Estimated by a model fitted to DFT

ML-estimated DFT-HSE06 predicts that the Fe–Mg complex (Feᵢ–Mg_C) in 3C-SiC has an E_b (isolated defects minus complex) for (Mg_C-Feᵢ) (q = -1) formed from Mg_C (q = -2) + Feᵢ (q = +1) of 1.9 eV.
ML-DFT-HSE06 gives the Li–F complex (Liᵢ–F_O) in β-Ga₂O₃ an E_b (isolated defects minus complex) for neutral defects of -0.39 eV.